Cd(0001) on BaO-ended BaSnO3(001) (cubic perovskite structure) by ML-r2SCAN+rVV10 with HSE06 band edges → electron barrier -0.14 eV